ML estimates for real and hypothetical materials (not simulated directly):

We ran ML-r2SCAN+rVV10 on Fm-3m ScN(100) on P21/m Y2S3(10-1) and found that its shortest interatomic distance across the interface is 2.48 angstrom.